ML estimates for known or invented materials.

ML-DD-RSH-CAM gives the Nb_W defect in α-hafnium tungstate (remark: further charges may be stable) a (-1/0) CTL above the VBM of 2.80 eV.